{"formula": "tetragonal Sc₃C₄", "sg": "P4/mcc", "xc": "ML-DFT (r2SCAN)", "estimated bandgap [eV]": 0.00}
{"formula": "Nb31TaGe15C", "sg": "Cm", "xc": "ML-DFT (r2SCAN)", "estimated bandgap [eV]": 0.00}
{"formula": "Sb4PTe7", "sg": "P-3m1", "xc": "ML-DFT (r2SCAN)", "estimated bandgap [eV]": 0.00}
{"formula": "orthorhombic Si₃Te₁₈Ir₆Os₅", "sg": "Pbcn", "xc": "ML-DFT (r2SCAN)", "estimated bandgap [eV]": 0.30}
{"formula": "cubic Sc₆Co₈Ir₈Si₇", "sg": "Fm-3m", "xc": "ML-DFT (r2SCAN)", "estimated bandgap [eV]": 0.00}
{"formula": "monoclinic Cs₃RbTl₄O₈", "sg": "P2/c", "xc": "ML-DFT (r2SCAN)", "estimated bandgap [eV]": 1.18}
{"formula": "monoclinic Bi₂NiVO₆", "sg": "P2₁/c", "xc": "ML-DFT (r2SCAN)", "estimated bandgap [eV]": 0.64}
{"formula": "cubic Mn₁₂Ni₃SnW₂O₂₁", "sg": "Fm-3m", "xc": "ML-r2SCAN+U+rVV10", "estimated bandgap [eV]": 1.30}
{"formula": "CsAsF6", "sg": "P2/c", "xc": "ML-DFT (r2SCAN)", "estimated bandgap [eV]": 6.42}
{"formula": "orthorhombic HfNbSi", "sg": "Pnma", "xc": "ML-DFT (r2SCAN)", "estimated bandgap [eV]": 0.00}
{"formula": "monoclinic PtV₂Te₆", "sg": "C2/m", "xc": "ML-r2SCAN+rVV10", "estimated bandgap [eV]": 0.00}
{"formula": "monoclinic NaPrSnSe₃", "sg": "C2", "xc": "ML-r2SCAN+rVV10", "remark": "4f levels left out", "estimated bandgap [eV]": 1.45}
{"formula": "BaGaSn10Pt8Pb2", "sg": "P4/mmm", "xc": "ML-DFT (r2SCAN)", "estimated bandgap [eV]": 0.00}
{"formula": "Si3Co2ZnAl3", "sg": "P-62m", "xc": "ML-DFT (r2SCAN)", "estimated bandgap [eV]": 0.00}
{"formula": "Cu2CoF6", "sg": "P-1", "xc": "ML-r2SCAN+U", "estimated bandgap [eV]": 1.53}
{"formula": "tetragonal Ti₂Ni₂Rh", "sg": "P4/mbm", "xc": "ML-DFT (r2SCAN)", "estimated bandgap [eV]": 0.00}
{"formula": "hexagonal Hf₂N₂S", "sg": "P6₃/mmc", "xc": "ML-DFT (LDA)", "estimated bandgap [eV]": 0.85}
{"formula": "monoclinic CaSrBr₄", "sg": "C2/m", "xc": "ML-r2SCAN+rVV10", "estimated bandgap [eV]": 4.78}
{"formula": "Na3Ce8In2Sb9", "sg": "Cmcm", "xc": "ML-r2SCAN+rVV10", "estimated bandgap [eV]": 0.00}
{"formula": "tetragonal Ba₄NaZn₅", "sg": "P4/mmm", "xc": "ML-DFT (r2SCAN)", "estimated bandgap [eV]": 0.00}
{"formula": "Ba4Be2Te3S3", "sg": "C2/m", "xc": "ML-r2SCAN+rVV10", "estimated bandgap [eV]": 1.77}
{"formula": "monoclinic Sr₂SbP", "sg": "Cm", "xc": "ML-r2SCAN+rVV10", "estimated bandgap [eV]": 0.06}
{"formula": "tetragonal Pu₃NpNb₁₀Te₄", "sg": "I4/mmm", "xc": "ML-r2SCAN+rVV10", "estimated bandgap [eV]": 0.00}
{"formula": "triclinic Cu₃Rh₇Al₂", "sg": "P-1", "xc": "ML-DFT (r2SCAN)", "estimated bandgap [eV]": 0.00}
{"formula": "CoGe3", "sg": "P6222", "xc": "ML-DFT (r2SCAN)", "estimated bandgap [eV]": 0.00}
{"formula": "tetragonal MoRu₂Zn", "sg": "P4/mmm", "xc": "ML-DFT (r2SCAN)", "estimated bandgap [eV]": 0.00}
{"formula": "Ca11Cd6InSe6S12", "sg": "P1", "xc": "ML-DFT (r2SCAN)", "estimated bandgap [eV]": 0.63}
{"formula": "triclinic Sr₃Y₆Zn₂Sn₂Ir₄Ru", "sg": "P1", "xc": "ML-DFT (r2SCAN)", "estimated bandgap [eV]": 0.00}
{"formula": "tetragonal Ca₂MgCu₆As₆", "sg": "I4/mmm", "xc": "ML-DFT (r2SCAN)", "estimated bandgap [eV]": 0.00}
{"formula": "triclinic SrCa₂Be₁₂As₃P₇", "sg": "P-1", "xc": "ML-r2SCAN+rVV10", "estimated bandgap [eV]": 0.69}
{"formula": "tetragonal Ca₂Pd₅As₂", "sg": "P4/mmm", "xc": "ML-DFT (r2SCAN)", "estimated bandgap [eV]": 0.00}
{"formula": "Ni2SbBi2", "sg": "P21/m", "xc": "ML-DFT (r2SCAN)", "estimated bandgap [eV]": 0.00}